Output of a DFT surrogate for known or invented materials (not first-principles results).

[ML-r2SCAN+rVV10] Rb4HBr2Cl (P2/m): effective mass (holes) = 14 m₀
[ML-r2SCAN] S3Si2 (P4_32_12, #96): effective mass (holes) = 4 m₀
[ML-r2SCAN] CaMgO16S4Sr2 (P-1, #2): effective mass (holes) = 12 m₀
[ML-r2SCAN+rVV10] C13H13N3Pt5 (P-1, #2): effective mass (holes) = 2.1 m₀